BaAg2As2 (space group I4/mmm) / ML-r2SCAN meta-GGA / resistivity ρ at 300 K: 57 uOhm cm
Nb3AuC (space group I4/m) / ML-r2SCAN meta-GGA / resistivity ρ at 300 K: 69 uOhm cm
Sr3YIn16Pt4 (space group Immm) / ML-r2SCAN meta-GGA / resistivity ρ at 300 K: 26.5 uOhm cm
Ta3Al14Co2 (space group P63) / ML-PBEsol+SOC / resistivity ρ at 300 K: 43.8 uOhm cm
C2Ge3Ga5 (space group Ibam) / ML-r2SCAN meta-GGA / resistivity ρ at 300 K: 46.3 uOhm cm
TiRh6Ga (space group P4/mmm) / ML-PBEsol+SOC / resistivity ρ at 300 K: 24.1 uOhm cm
La14ScIn (space group P4/mmm) / ML-r2SCAN meta-GGA / resistivity ρ at 300 K: 135 uOhm cm
LiC6 (space group P6/mmm) / ML-r2SCAN meta-GGA / resistivity ρ at 300 K: 4.28 uOhm cm
HfTi5Ru6 (space group Immm) / ML-r2SCAN meta-GGA / resistivity ρ at 300 K: 7.0 uOhm cm
ZrTi4Cu6Rh4 (space group Immm) / ML-r2SCAN meta-GGA / resistivity ρ at 300 K: 42.4 uOhm cm
Sc6In2GaB3C4 (space group C2/m) / ML-r2SCAN meta-GGA / resistivity ρ at 300 K: 28.0 uOhm cm
YCrN (space group P4/nmm) / ML-PBEsol+SOC / resistivity ρ at 300 K: 35.8 uOhm cm
CoAuSn (space group I4/mmm) / ML-r2SCAN meta-GGA / resistivity ρ at 300 K: 18.9 uOhm cm
PrRu4P12 (space group Im-3) / ML-r2SCAN meta-GGA / resistivity ρ at 300 K: 163 uOhm cm
TbCo3CuN (space group P6/mmm) / ML-r2SCAN meta-GGA / resistivity ρ at 300 K: 52 uOhm cm
BaSe6F (space group P-6m2) / ML-DFT (PBEsol) / resistivity ρ at 300 K: 42.4 uOhm cm
Mo2RhPt (space group Pmm2) / ML-r2SCAN meta-GGA / resistivity ρ at 300 K: 14.2 uOhm cm
Mg2Pd8Te (space group Immm) / ML-PBEsol+SOC / resistivity ρ at 300 K: 16.1 uOhm cm
Ni7SbTe (space group I4mm) / ML-DFT (PBEsol) / resistivity ρ at 300 K: 22.4 uOhm cm
CrIrPt2 (space group P4mm) / ML-PBEsol+SOC / resistivity ρ at 300 K: 15.2 uOhm cm
Zr2Zn2Al (space group Cmmm) / ML-r2SCAN meta-GGA / resistivity ρ at 300 K: 38.5 uOhm cm
MnV5As4 (space group C2/m) / ML-r2SCAN meta-GGA / resistivity ρ at 300 K: 110 uOhm cm
Mg3NbAl3GaCu4 (space group Pnma) / ML-r2SCAN meta-GGA / resistivity ρ at 300 K: 22.0 uOhm cm
ZrTaC2 (space group I41/amd) / ML-r2SCAN meta-GGA / resistivity ρ at 300 K: 19.1 uOhm cm
Ni9Al8Si8 (space group F-43m) / ML-r2SCAN meta-GGA / resistivity ρ at 300 K: 8.6 uOhm cm
Zr4CN3 (space group C2/m) / ML-r2SCAN meta-GGA / resistivity ρ at 300 K: 14.5 uOhm cm
V4C3 (space group R-3m) / ML-r2SCAN meta-GGA / resistivity ρ at 300 K: 34.1 uOhm cm
ordered Ta0.5Nb3.5Sb7N (space group R-3m) / ML-PBEsol+SOC / resistivity ρ at 300 K: 94 uOhm cm
VPd5Se (space group P4/mmm) / ML-r2SCAN meta-GGA / resistivity ρ at 300 K: 58 uOhm cm
ordered Cs4.5Na1.5SCl (space group C2/m) / ML-DFT (PBEsol) / resistivity ρ at 300 K: 34.8 uOhm cm
Sc6Cr2Bi3Pd4 (space group P4/mbm) / ML-PBEsol+SOC / resistivity ρ at 300 K: 87 uOhm cm
Hf2Cr3AsPt4 (space group P6/mmm) / ML-r2SCAN meta-GGA / resistivity ρ at 300 K: 89 uOhm cm